ZrO₂-Lu₂O₃ glass (molar ratio 86.4:13.6) by ML-r²SCAN+rVV10 (remark: a learned potential made the glass) → ΔE_f -3.71 eV per atom
junction between Zn₀.₃₇₅Cd₀.₆₂₅S₀.₅₆₂₅Se₀.₄₃₇₅ and gallium arsenide on InAs₀.₄₃₇₅P₀.₅₆₂₅(110) by ML-HSE06+SOC (remark: this method failed a lab check) → valence band offset (Zn₀.₃₇₅Cd₀.₆₂₅S₀.₅₆₂₅Se₀.₄₃₇₅ relative to GaAs) -1.21 eV